Estimates, from a fitted model

Regarding PbZr₀.₃₈Ti₀.₆₂O₃, its ML-estimated static relative permittivity is 240.